Machine-learning estimates, not calculations

Pm-3m MgPd(100) on P4/mbm RbAlF4(001) / estimated r²SCAN+rVV10 (remark: this method failed a lab check: work of separation) / separation work 0.21 J m-2